Surrogate-model predictions

* Se(10-10) (P3121) grown on B(10-11) (R-3m): surrogate r²SCAN+rVV10 interface separation energy 2.85 J/m²
* I4/mmm ZrAl3(001) on I4/m Nb5Te4(110): surrogate r²SCAN+rVV10 interface separation energy 1.25 J/m²
* TiCoSb(100) (F-43m) grown on Ba2SnO4(001) (I4/mmm): surrogate r²SCAN+rVV10 interface separation energy 1.29 J/m²
* Pt3Ge(101) (I4/mcm) grown on Pt3Si(11-1) (C2/m): surrogate r²SCAN+rVV10 interface separation energy 3.52 J/m²
* BAs(111)B (F-43m) grown on Li2O(111) (Fm-3m): surrogate r²SCAN+rVV10 interface separation energy 1.84 J/m²
* P63/mmc V2GaC(0001) on R-3m RbNdS2(10-14): surrogate r²SCAN+rVV10 (remark: this method failed a lab check: work of separation) interface separation energy 1.52 J/m²
* Imma BaPbO3(121) on Fm-3m Na2Se(110): surrogate r²SCAN+rVV10 interface separation energy 0.83 J/m²
* SrPd5(11-21) (P6/mmm) grown on V2C(010) (Pbcn): surrogate r²SCAN+rVV10 interface separation energy 3.85 J/m²
* NiB(010) (Cmcm) grown on ZrTe(10-10) (P-6m2): surrogate r²SCAN+rVV10 interface separation energy 0.84 J/m²
* TiAl(001) (P4/mmm) grown on TiN(100) (Fm-3m): surrogate r²SCAN+rVV10 interface separation energy 2.89 J/m²
* Ta(111) (Im-3m) grown on Re(10-10) (P63/mmc): surrogate r²SCAN+rVV10 interface separation energy 5.22 J/m²
* P6/mmm MgB2(10-11) on P63/mmc Li3As(10-10): surrogate r²SCAN+rVV10 (remark: this method failed a lab check: work of separation) interface separation energy 1.15 J/m²
* V5Si3(110) (I4/mcm) grown on Ba2ZnAs2(010) (Ibam): surrogate r²SCAN+rVV10 (remark: this method failed a lab check: work of separation) interface separation energy 1.61 J/m²
* HfB12(111) (Fm-3m) grown on Os(10-10) (P63/mmc): surrogate r²SCAN+rVV10 interface separation energy 5.96 J/m²
* TaTe4(100) (P4/mcc) grown on TiP2S6(110) (Fdd2): surrogate r²SCAN+rVV10 (remark: this method failed a lab check: work of separation) interface separation energy 0.29 J/m²
* Ti3Se4(10-10) (P63/m) grown on CdP2(100) (Pna21): surrogate r²SCAN+rVV10 (remark: this method failed a lab check: work of separation) interface separation energy 0.91 J/m²
* P63/mmc Ti2InN(0001) on R-3m Ti8C5(0001): surrogate r²SCAN+rVV10 interface separation energy 5.73 J/m²
* CaI2(0001) (P-3m1) grown on FeBO3(0001) (R-3c): surrogate r²SCAN+rVV10 interface separation energy 0.27 J/m²
* HfMo2(110) (Fd-3m) grown on FePt(001) (P4/mmm): surrogate r²SCAN+rVV10 interface separation energy 4.8 J/m²
* Cu(110) (Fm-3m) grown on TaGe2(10-11) (P6222): surrogate r²SCAN+rVV10 interface separation energy 2.93 J/m²
* HfB2(10-11) (P6/mmm) grown on PbF4(001) (I4/mmm): surrogate r²SCAN+rVV10 (remark: this method failed a lab check: work of separation) interface separation energy 4.09 J/m²
* Ba(110) on Ni2B(101) (CuAl2 structure): surrogate r²SCAN+rVV10 (remark: this method has passed no lab check, and failed one on pairs that react) work of interfacial separation per unit area 2.48 J/m²
* Bi(0001) (R-3m) grown on GaSb(111)A (F-43m): surrogate r²SCAN+rVV10 (remark: this method failed a lab check: work of separation) interface separation energy 0.5 J/m²
* CdCN2(01-12) (R-3m) grown on LiB3O5(100) (Pna21): surrogate r²SCAN+rVV10 interface separation energy 0.83 J/m²